Neural-network predictions for materials that may not exist (not simulated directly):

We ran ML-r2SCAN and r2SCAN+rVV10 on monoclinic Bi$_{3}$In$_{8}$LaSe$_{18}$ (Cc, No. 9) and found that its static relative permittivity is 24.
When tetragonal Ag$_{3}$GeS$_{4}$ (I$\bar{4}$2m, No. 121) is calculated with ML-r2SCAN meta-GGA, the formation energy is -0.2 eV atom⁻¹.
We ran ML-r2SCAN meta-GGA on hexagonal AuC$_{2}$InZr$_{4}$ (P$\bar{6}$m2, No. 187) and found that its compression modulus is 138 GPa.
We ran ML-r2SCAN meta-GGA on amorphous Hf$_{17}$La$_{14.6}$Nb$_{7.9}$O$_{30.3}$N$_{30.3}$ (remark: a learned potential made the glass) and found that its static dielectric constant is 26.
We ran ML-r2SCAN meta-GGA on orthorhombic Mo$_{5}$Nb$_{6}$Si (Immm, No. 71) and found that its predicted bandgap is 0.0 eV.
When amorphous In$_{28.5}$Al$_{5.9}$Sn$_{4.7}$O$_{60.9}$ is calculated with ML-r2SCAN+rVV10 (remark: a learned potential made the glass), the density ρ is 6.4 g/cm³.
We ran ML-r2SCAN+rVV10 on the (42$\bar{1}$) surface plane of monoclinic Bi$_{2}$CrO$_{6}$ (C2/c, No. 15) and found that its valence band maximum below the vacuum level is 6.7 eV.
When Cu2ZnS6 (Pnnm) is calculated with ML-r2SCAN+rVV10, the predicted bandgap is 0.0 eV.